Formula, Space group, Case, Functional, Result
Hf2Ta4Al8Fe3Ru, P4/m, (111) surface, ML-RPBE, DFT-RPBE adsorption energy E_ads of H -0.82 eV
tetragonal ZrHf₂MgN(110), P4/mmm, -, ML-r²SCAN, r²SCAN ΔE_ads(N) -3.28 eV
Ba6In23, Fm-3m, (100) surface, ML-RPBE, DFT-RPBE CH₃ adsorption energy 0.83 eV
rhombohedral Fe₃Se₄(101̄1), R3̄, -, ML-r²SCAN, r²SCAN ΔE_ads(N) 1.61 eV
PdPtCu2, P4/mmm, (111) surface, ML-RPBE, DFT-RPBE CO adsorption energy -1.60 eV
tetragonal MgRu₅Hf₄(221), P4/mmm, -, ML-r²SCAN, r²SCAN ΔE_ads(O) -2.18 eV
Na4FeO4, P-1, (10-1) surface, an ML model of the study of adsorption in HSE06 (starting from r²SCAN's structures), E_ads of CO (HSE06) -0.62 eV
tetragonal ZnBe₂Ir₂(210), P4/mbm, -, ML-r²SCAN, r²SCAN ΔE_ads(S) -2.29 eV
cubic ZrSr₂(111), Fm3̄m, -, ML-r²SCAN, E_ads of CO (r2SCAN) -2.60 eV
orthorhombic Pb₁₅Al₁₀Mn₄Ca₃(021), Cmmm, -, ML-RPBE, DFT-RPBE adsorption energy E_ads of H -0.17 eV
monoclinic Y₄CPS₂(100), P2/m, -, an ML model of the study of adsorption in HSE06+D4 (starting from r²SCAN's structures), E_ads(O) from HSE06+D4 -1.44 eV
orthorhombic IrPdSi(210), Pnma, -, ML-RPBE, DFT-RPBE OOH adsorption energy 3.24 eV